a-Ge<sub>0.08</sub>Si<sub>0.23</sub>Se<sub>0.59</sub>S<sub>0.1</sub>
functional: ML-r2SCAN+D3
remark: a learned potential made the glass
ΔE<sub>f</sub>: -0.35 eV/atom

rhombohedral MgGa<sub>2</sub>N<sub>2</sub> [R-3m]
functional: ML-GW (G₀W₀@HSE06)
predicted electronic band gap: 2.77 eV

ScRh<sub>3</sub> (111) [Pm-3m]/InP (110) [F-43m] interface
functional: ML-r2SCAN+rVV10
remark: this method failed a lab check
ideal work of separation (W<sub>sep</sub>): 2.78 J m-2

Zr6Ta3Sb6W4C8 [I4/mmm], (101) surface
functional: an ML model of the study of adsorption in HSE06+D4 (starting from r2SCAN's structures)
CH<sub>3</sub> adsorption energy (HSE06+D4): -0.28 eV

tetragonal Cu<sub>2</sub>InAlTe<sub>4</sub> [I-4], substitutional Sn impurity at the In site (Sn<sub>In</sub>)
functional: an ML model of the study of a defect (r2SCAN+rVV10, against HSE06's band edges)
remark: further charges may be stable
mid-gap defect formation energy in the most favourable chemical-potential limit: 0.71 eV

Zn (0001)/ThO<sub>2</sub> (111) (fluorite structure) stack
functional: ML-r2SCAN+rVV10
remark: this method failed a lab check
separation work: 0.69 J m-2

amorphous Hf48Nb36Zr16 oxide
functional: ML-r2SCAN+rVV10
remark: a learned potential made the glass
ρ: 6.89 g cm⁻³

β-(Al<sub>x</sub>Ga<sub>1−x</sub>)<sub>2</sub>O<sub>3</sub> (x = 0.25)/β-(Al<sub>x</sub>In<sub>1−x</sub>)<sub>2</sub>O<sub>3</sub> (x = 0.75), strained to β-Al<sub>1.25</sub>In<sub>0.25</sub>Ga<sub>0.5</sub>O<sub>3</sub> (001)
functional: an ML model of a dielectric-dependent hybrid + spin-orbit coupling
remark: this method failed a lab check
VBO (β-Al<sub>0.5</sub>Ga<sub>1.5</sub>O<sub>3</sub> relative to β-Al<sub>1.5</sub>In<sub>0.5</sub>O<sub>3</sub>): 0.23 eV

P15H [P-1]
functional: ML-r2SCAN and r2SCAN+rVV10
electronic part of the relative permittivity (ε<sub>el</sub>): 8.0

SnNb2O6 [C2/c], In on Sn's site
functional: ML-r2SCAN with HSE06 band edges
remark: further charges may be stable
(−1/0) defect level above the top of the valence band: 1.28 eV

amorphous Ge<sub>x</sub>Si<sub>1−x</sub>O<sub>2</sub> (x = 0.7)/GaN interface
functional: ML-r2SCAN with hybrid band edges
remark: a learned potential made the glass; this method failed a lab check
conduction-band offset ΔE<sub>c</sub> (Ge<sub>0.7</sub>Si<sub>0.3</sub>O<sub>2</sub> relative to GaN): 1.60 eV

hexagonal PrNiPt [P-62m], Ni/Pt site exchange, charge: 0
functional: ML-DFT (r2SCAN)
antisite pair formation energy (nearby sites): 0.39 eV